Within ML-HSE06 with spin–orbit coupling, the In0.5625Ga0.4375P0.375Sb0.625/Al0.4375Ga0.5625As0.5Sb0.5 heterojunction, strained to InP (001) (remark: this method failed a lab check) is found to have a VBM of In0.5625Ga0.4375P0.375Sb0.625 relative to Al0.4375Ga0.5625As0.5Sb0.5 of 0.4 eV. the AlGaP (Al content 62.5%)/Al0.0625Ga0.9375As0.5Sb0.5 heterojunction, strained to InP (001) was studied in ML-HSE06 with spin–orbit coupling (remark: this method failed a lab check), where its VBM of Al0.625Ga0.375P relative to Al0.0625Ga0.9375As0.5Sb0.5 equals -0.8 eV.